{"compound": "ZrMnFe2Te12RhO31", "space_group": "P-1, No. 2", "method": "ML-r2SCAN+U", "hole mass [mₑ]": 15.8}
{"compound": "Ca3Ge2O7", "space_group": "P21/c", "method": "ML-r²SCAN", "hole mass [mₑ]": 9.5}
{"compound": "Mg3ZnTe4", "space_group": "C2/m, No. 12", "method": "ML-r2SCAN+rVV10", "hole mass [mₑ]": 0.70}
{"compound": "AlNO4", "space_group": "I-4, No. 82", "method": "ML-r2SCAN, without spin-orbit coupling, averaged at 300 K, over all directions", "mean hole effective mass m_h* [mₑ]": 8.7}